Estimates, from a fitted model

ML-estimated c lattice parameter [Å]:
Mn2SiMo [I-4m2], 6.4
Tl₂Sc₂As₂O [I4/mmm], 22.8
CdMn₂P₂ [P3̄m1], 7.0
LaPCuO [P4/nmm], 8.8
Mn₉Sr₆Cl₂₂O₂ [R3̄], 12.9
Al₄Sm₂Si₂Co [I4/mmm], 16.5
Zr₀.₉₆₉Sc₀.₀₃₁Pd₂ [P6/mmm], 8.6
Al₀.₉₉B₀.₀₁H₃ [R3̄c], 12.5
FeY₆Te₂ [P6̄2m], 4.05
Zr₀.₁₃V₀.₈₇Al₃ [I4/mmm], 9.6
Re₀.₄₅W₀.₅₅B₂ [P6₃/mmc], 10.5
Nb₂GaB₀.₁₃C₀.₈₇ [P6₃/mmc], 15.5
YGe₂Ag₂ [I4/mmm], 10.8
Sr2ZnO2I2 [I4/mmm], 19.3
MgCsBr₃ [P6₃/mmc], 6.4
RuGa₃Tb₁₀ [P6₃/mmc], 9.0
YP1.5Al0.5 [P6/mmm], 7.9
Ti₂GdGe₂ [P3̄m1], 8.1
PbEu₂Ge₂ [P4/mbm], 5.4
Rb2H4TaO6 [I4/mmm], 8.6
Mn7NiO8 [P4/mmm], 8.1
Te4P3 [R3c], 21.1
ZnAlEr₂ [P4/mmm], 7.0
Y₀.₉₉Ce₀.₀₁PO₄ [I4₁/amd], 6.0